Estimates, from a fitted model

For each compound: ML-estimated static dielectric constant; ML-estimated shear modulus [gigapascals]
BeAs2: 11.8 49.1
LaZnF₅: 12.7 30.4
As₂MgMnO₇: 8.8 48.2
Ni₃Te₂Mo₂O₁₃: 11.1 35.1
Pr₃Mn₄In₃Ge₂O₁₇: 15.8 55
K₃CsIrO₄: 9.4 15.0
TbBa2Ce0.018Nb0.9Ta0.1O6.036: 40.7 76
Cd0.98Mg0.02Si2 (I4122): 19.6 30.5
TlIn₀.₅Ga₀.₅P₂O₇ (P2₁/c, no. 14): 10.2 32.1
Na₃Li₁₂Zn₃AsP₆: 12.3 31.7
CaICl (Pnma, no. 62): 6.6 9.2
Sr3Sb2MnO9: 16.2 61
Eu3Ge5Pb2O15: 13.6 42.5
Be₃Ag₃AsS₆: 11.2 26.4
Sr₂CuGe₂O₇: 8.8 36.9
LiSiBSe₄: 8.0 16.9